# Properties predicted by machine learning for possibly hypothetical materials (not simulated directly)

Ga2PtRh3O8 (Cm) was studied in ML-r2SCAN, quasi-harmonic to first order, where its average linear CTE at 300 K (r2SCAN) equals 5.0 10⁻⁶/K.
hexagonal Lu3MnNb15CdC18 (No. 194) was studied in ML-r2SCAN+rVV10, where its direction-averaged coefficient of linear thermal expansion (CLTE) at 300 K equals 6.4 10⁻⁶/K.
Within ML-r2SCAN, quasi-harmonic to first order, orthorhombic Fe3MgAlGe5 (No. 71) is found to have an average linear CTE at 300 K (r2SCAN) of 14.8 10⁻⁶/K.
orthorhombic Sc2TiO5 (No. 63) was studied in ML-r2SCAN, quasi-harmonic to first order, where its average linear CTE at 300 K (r2SCAN) equals 6.1 10⁻⁶/K.
Within ML-r2SCAN, quasi-harmonic to first order, tetragonal InC2 (No. 131) is found to have an average linear CTE at 300 K (r2SCAN) of 9.9 10⁻⁶/K.
Within ML-r2SCAN, quasi-harmonic to first order, hexagonal Pd3Ga3Sn2 (No. 187) is found to have an average linear CTE at 300 K (r2SCAN) of 15.9 10⁻⁶/K.
Within ML-r2SCAN, quasi-harmonic to first order, triclinic Ti8SnSi7 (No. 2) is found to have an average linear CTE at 300 K (r2SCAN) of 8.7 10⁻⁶/K.
Within ML-r²SCAN, tetragonal AgAu2Si2 (No. 139) is found to have a direction-averaged coefficient of linear thermal expansion (CLTE) at 300 K of 17.1 10⁻⁶/K.
Within ML-r²SCAN, monoclinic Y4FeAg (No. 15) is found to have a direction-averaged coefficient of linear thermal expansion (CLTE) at 300 K of 12.0 10⁻⁶/K.
rhombohedral Mg6RhIn (No. 166) was studied in ML-r2SCAN, quasi-harmonic to first order, where its average linear CTE at 300 K (r2SCAN) equals 18.1 10⁻⁶/K.
Within ML-r2SCAN, quasi-harmonic to first order, tetragonal Pd4AgZnI (No. 123) is found to have an average linear CTE at 300 K (r2SCAN) of 18.0 10⁻⁶/K.
rhombohedral nickel metasilicate (No. 148) was studied in ML-r2SCAN, quasi-harmonic to first order, where its average linear CTE at 300 K (r2SCAN) equals 6.4 10⁻⁶/K.
rhombohedral Ba3O (No. 167) was studied in ML-r²SCAN, where its direction-averaged coefficient of linear thermal expansion (CLTE) at 300 K equals 18.4 10⁻⁶/K.
Within ML-r2SCAN, quasi-harmonic to first order, cubic LaRhZn4 (No. 216) is found to have an average linear CTE at 300 K (r2SCAN) of 16.8 10⁻⁶/K.
Ca3Cu3Ga (C2/m) was studied in ML-r2SCAN, quasi-harmonic to first order, where its average linear CTE at 300 K (r2SCAN) equals 17.5 10⁻⁶/K.
Ti3Ga (Pm-3n) was studied in ML-r²SCAN, where its direction-averaged coefficient of linear thermal expansion (CLTE) at 300 K equals 9.1 10⁻⁶/K.
Within ML-r²SCAN, cubic LiAu4Sn7 (No. 215) is found to have a direction-averaged coefficient of linear thermal expansion (CLTE) at 300 K of 16.4 10⁻⁶/K.
Within ML-r2SCAN+U, orthorhombic La4CoO8 (No. 65) is found to have a direction-averaged coefficient of linear thermal expansion (CLTE) at 300 K of 9.6 10⁻⁶/K.
orthorhombic Nb3AlAgRh3 (No. 38) was studied in ML-r²SCAN, where its direction-averaged coefficient of linear thermal expansion (CLTE) at 300 K equals 8.4 10⁻⁶/K.
rhombohedral Fe5In4Ge (No. 166) was studied in ML-r2SCAN, quasi-harmonic to first order, where its average linear CTE at 300 K (r2SCAN) equals 16.9 10⁻⁶/K.
Within ML-r2SCAN, quasi-harmonic to first order, trigonal Y2NbC3 (No. 164) is found to have an average linear CTE at 300 K (r2SCAN) of 7.9 10⁻⁶/K.
orthorhombic Mg2P (No. 62) was studied in ML-r²SCAN, where its direction-averaged coefficient of linear thermal expansion (CLTE) at 300 K equals 19.7 10⁻⁶/K.
Within ML-r²SCAN, rhombohedral Ba3GeO4 (No. 160) is found to have a direction-averaged coefficient of linear thermal expansion (CLTE) at 300 K of 14.6 10⁻⁶/K.
hexagonal Ba11Rh3S9IN10 (No. 176) was studied in ML-r²SCAN, where its direction-averaged coefficient of linear thermal expansion (CLTE) at 300 K equals 15.9 10⁻⁶/K.